According to ML-r2SCAN on a learned potential's paths, zinc vacancy diffusion in orthorhombic silver zinc oxide (Ag2Zn2O5) (#33) (ion charge: 2, path: the easiest) has a migration energy of 1.08 eV. At the ML-r2SCAN+rVV10 level, monoclinic Al2Cd3GeSb5As3 (#5) shows an electron effective mass m* of 0.091 m_e. According to ML-r2SCAN+rVV10, monoclinic Cs9Ce3Np2Pa4Te18 (#12) has an estimated band gap Eg of 0.00 eV. According to ML-r²SCAN, the (010) surface of LaTiO2N (Pmn21) has an adsorption energy E_ads of F at the r2SCAN level of -0.74 eV. According to ML-r²SCAN, the (11-23) surface of rhombohedral AlSb(BO3)2 (#148) (from the bulk band edges) has an E_vac − E_VBM of 6.64 eV. At the ML-r²SCAN level, BaBeSi (I-4c2) shows a B0 of 44.4 GPa. According to ML-HSE06, orthorhombic Y-Zr-Sn-Ir compound YZr3Sn2Ir3 (#59) has an estimated band gap Eg of 0.00 eV. At the ML-r2SCAN+rVV10 level, a film of Sr2NBr(10-11) (R-3m) on Al2O3(0001) (R-3c), coincidence cell 3 (remark: this method failed a lab check) shows an ideal work of separation of 1.17 J/m^2. At the ML-r2SCAN+rVV10 level, rhombohedral thallium silver indium chloride (TlAg2InCl6) (#146) shows an electron effective mass m* of 0.84 m_e. At the ML-r²SCAN level, the (110) surface of tetragonal lanthanum niobium oxide (La2NbO4) (#85) shows an E_vac − E_VBM of 2.48 eV. At the ML-r2SCAN+rVV10 level, monoclinic lithium protactinium zirconium sulfide (Li3PaZr2S6) (#12) shows a B0 of 68 GPa. According to ML-r2SCAN+rVV10, the NiI2 bilayer (remark: this method failed a lab check) has a W_sep of 0.228 J/m^2.